Surrogate-model predictions

crystal  functional  remark  work of separation [J/m²]
film of WC-type MoP (101̄1) on cubic ScSb (100)  ML-r2SCAN+rVV10  -  2.5
film of orthorhombic PbBr₂ (101) on orthorhombic P (010)  ML-r2SCAN+rVV10  -  0.2
film of trigonal HfTe₂ (0001) on fluorite-type HgF₂ (111)  ML-r2SCAN+rVV10  this method failed a lab check: work of separation  0.6
film of C15 ZrW₂ (111) on tetragonal TiSb₂ (112)  ML-r2SCAN+rVV10  -  4.1
film of orthorhombic CaAg (111) on cubic Pd₁₃Te₃ (111)  ML-r2SCAN+rVV10  -  2.9
film of cubic MgPd (110) on TiO₂ (110) (P4₂/mnm)  ML-r2SCAN+rVV10  this method failed a lab check: work of separation  1.4
film of CrB-type NiB (111) on cubic CaTe (100)  ML-r2SCAN+rVV10  this method failed a lab check: work of separation  0.8
Pm-3m RuAl(110) on P42/mnm CrO2(110)  ML-r2SCAN+rVV10  -  2.4
film of hexagonal YCu₅ (101̄0) on tetragonal Mo₃B₂ (100)  ML-r2SCAN+rVV10  -  3.4
film of cubic Ge (111) on CaFe2O4-type SrY₂O₄ (101)  ML-r2SCAN+rVV10  -  1.3
R-3m RbHoO2(0001) on P4/nmm LaOBr(001)  ML-r2SCAN+rVV10  -  0.2
film of M-LiTa₃O₈ (110) on orthorhombic RbO (001)  ML-r2SCAN+rVV10  -  0.6
Pm-3m TaIr3(100) on Pm-3m Cu3Au(111)  ML-r2SCAN+rVV10  -  4.1
film of rhombohedral InBO₃ (101̄1) on rhombohedral MgPdF₆ (011̄2)  ML-r2SCAN+rVV10  -  0.8
Fm-3m Pt(110) on P21/c Ba3As14(010)  ML-r2SCAN+rVV10  this method failed a lab check: work of separation  2.6
film of cubic Nb₃Sn (111) on C15 NdPt₂ (100)  ML-r2SCAN+rVV10  -  3.7
Fm-3m ZrO2(110) on R-3c Ga2O3(01-12)  ML-r2SCAN+rVV10  -  2
film of fcc Pd (110) on orthorhombic SrHfO₃ (010)  ML-r2SCAN+rVV10  this method failed a lab check: work of separation  1.8
film of body-centered tetragonal In (101) on orthorhombic AlO₂H (100)  ML-r2SCAN+rVV10  this method failed a lab check: work of separation  0.3
film of orthorhombic SrRuO₃ (010) on cubic SrMg (100)  ML-r2SCAN+rVV10  -  3.8
YVO₄ (110) covered by Zr (0001)  ML-r2SCAN+rVV10  this method failed a lab check: a work of adhesion's change between two substrates  2.3
film of tetragonal Bi₂O₂Te (101) on hexagonal KSnAs (101̄0)  ML-r2SCAN+rVV10  -  0.7
film of fcc Pd (111) on tetragonal RbAlF₄ (001)  ML-r2SCAN+rVV10  this method failed a lab check: work of separation  0.2
film of orthorhombic AuSn₄ (010) on orthorhombic CrSBr (001)  ML-r2SCAN+rVV10  this method failed a lab check: work of separation  0.2